# Neural-network predictions for known or invented materials (not simulated directly)

Task: estimate the ML-r2SCAN+rVV10 with HSE06 band edges result for a TaN(10-10) [P-62m] contact to rhombohedral MgTiO3(0001) (remark: this method failed a lab check).
Answer: n-SBH 0.49 eV

Task: estimate the ML-r2SCAN+rVV10 with HSE06 band edges result for a face-centered cubic Al(100) contact to trirutile-type MgTa2O6(101), lattice match 2 (remark: this method failed a lab check).
Answer: n-SBH 0.37 eV

Task: estimate the ML-r²SCAN result for Ti3Ge9Se8O16 (No. 5).
Answer: isotropic average of the lattice thermal conductivity tensor at room temperature without isotopic disorder (phonon Boltzmann equation, r2SCAN meta-GGA) 3.15 W/(m·K)

Task: estimate the ML-r2SCAN+rVV10 result for thallium tribromide (No. 12).
Answer: B_0 14.1 GPa